crystal, space group, case, method, remark, result
Y5Hg4Tl, P4/mmm, (100) surface, ML-r2SCAN, -, surface energy γ 1.17 J m⁻²
Ca3Mn4Co15Rh2, P-62m, (21-31) surface, ML-r2SCAN, -, surface energy γ 1.80 J m⁻²
Al3 Co1 Fe5 Mn1, R3m, -, ML-r2SCAN, -, predicted energy gap 0.00 eV
Y2AlSiC, P21/m, -, ML-r2SCAN, -, formation energy from the elements -0.60 eV per atom
film of Zr3Au on β-Ga2O3 (010), -, -, ML-r²SCAN with HSE06 band edges, this method failed a lab check, n-type SBH 0.10 eV
Cu8AlSi15O40, P1, -, ML-r²SCAN+U, -, predicted energy gap 0.87 eV
SrGa2O4, Imma, at 300 K, ML-r2SCAN, -, lattice thermal conductivity κ_pure of isotopically pure material 3.6 W/m·K
N4 Y5, C2/m, "migration of the yttrium vacancy, path: the easiest", ML-r²SCAN on a learned potential's paths, -, migration barrier 2.29 eV
non-crystalline NiCuSi (atomic ratio Ni:Cu:Si = 79:12:9), -, -, ML-r2SCAN, a learned potential made the glass; the modulus is about 15% above a fully relaxed glass's, modulus of elasticity 122 GPa
Cd1 O2 Zn1, Pna21, -, ML-r²SCANh, -, static dielectric constant 10.0
amorphous SiO2/HfO2 with an oxide layer of 50% Mg and 50% Ta, -, -, ML-r2SCAN, a learned potential made the glass; this method failed a lab check; the HfO2 is largely crystalline, threshold voltage shift ΔVth -0.162 V
"SiNOH glass (atomic ratio Si:N:O:H = 57:18:10:15, density 2.526 g/cm³)", -, -, ML-r²SCAN+rVV10, a learned potential made the glass, modulus of elasticity 127 GPa